Estimates from a network trained on simulations for real and hypothetical materials (not first-principles results):

| compound | theory | remark | valence band lineup (first layer measured from the second layer) [eV] |
|---|---|---|---|
| GaAs/Al0.25Ga0.75As0.8125Sb0.1875 on In0.125Ga0.875As(001) | ML-HSE06 + spin-orbit coupling | this method failed a lab check | -0.1 |